Calculated results with some random noise added

With approximate HSE06, we obtain for a complex of lutetium on the hafnium site and interstitial lithium in m-HfO2 (remark: some electrons of Lu_Hf–Li_i(-1) may be the host's own) a location of ε(0/-1) above the valence band edge of 6.32 eV.
With approximate HSE06, we obtain for substitutional P on the Si sublattice in hafnon, HfSiO4 (remark: some electrons of P_Si(-3) may be the host's own) a thermodynamic charge transition level (-1/-3) from the valence band of 6.49 eV.
With approximate HSE06, we obtain for an extra, interstitial H atom beside C in place of one O atom in α-Al2O3 (remark: C_O–H_i(+5) may not be converged; the host may rearrange around C_O–H_i(+5)) a +5/+3 level relative to the VBM of 1.69 eV.
With approximate HSE06, we obtain for the Ca_Ga-Cl_O pair in β-Ga2O3 [C2/m] a position of the +2/+1 level above the VBM of 0.6 eV.